ML-r2SCAN+rVV10 gives a F-43m ZnTe(110)/P-4m2 AlInP₂(100) [zincblende (110)] junction an interface dipole of -0.21 eV.
ML-r2SCAN+rVV10 predicts that a Fd-3m MgAl₂O₄(100)/C2/m Ga₂O₃(100) junction has an interface dipole of 0.66 eV.
ML-r2SCAN+rVV10 predicts that Cmc21 Ca3Ti2O7(100) on C2/c Y2GeO5(20-1) has an interface dipole of -1.76 eV.
ML-r2SCAN+rVV10 gives an I4/mmm Sr₂TiO₄(001)/Fm-3m CaF₂(110) junction, fit 2 an interface dipole of -0.58 eV.
ML-r2SCAN+rVV10 gives an I-42d AgInSe₂(101)/P6₃/mmc InGaO₃(0001) junction an interface dipole of 0.39 eV.
ML-r2SCAN+rVV10 gives a P-3m1 La₂O₃(01-11)/P6₃mc GaN(11-20) junction an interface dipole of -1.79 eV.
ML-r2SCAN+rVV10 predicts that an I4/mmm Sr₄P₂O(110)/I4₁/amd ZrSiO₄(100) junction has an interface dipole of -1.49 eV.
ML-r2SCAN+rVV10 predicts that a P-3m1 Tm₂O₂S(0001)/P-3m1 SrMg₂N₂(0001) junction has an interface dipole of 0.35 eV.
ML-r2SCAN+rVV10 predicts that a Pm-3m Ca₃SnO(100)/Cmcm AgCuS(010) junction has an interface dipole of -2.97 eV.
ML-r2SCAN+rVV10 predicts that a P6₃/mmc Co(0001)/Cmcm Ta₃N₅(001) junction has an interface dipole of 1.51 eV.
ML-r2SCAN+rVV10 predicts that an I4/m Ba₂CaWO₆(112)/P4₂/mnm SnO₂(110) junction has an interface dipole of -2.17 eV.
ML-r2SCAN+rVV10 gives a P4/nmm SrTiN₂(001)/R-3m Al₄C₃(0001) junction an interface dipole of -1.85 eV.
ML-r2SCAN+rVV10 gives an I4mm BaSrTi₂O₆(100) [perovskite (110)]/P6₃mc AlN(10-10) junction an interface dipole of -0.87 eV.
ML-r2SCAN+rVV10 predicts that a F-43m GaP(111)A/Fm-3m CdF₂(111) junction, fit 3 has an interface dipole of 0.09 eV.
ML-r2SCAN+rVV10 gives a Fm-3m Al(111)/P6₃/mmc BaNiO₃(11-20) junction an interface dipole of -0.38 eV.
ML-r2SCAN+rVV10 gives a P-3m1 Ta₂C(01-11)/P-3m1 Ge₂As₂Te₅(0001) junction an interface dipole of 0.23 eV.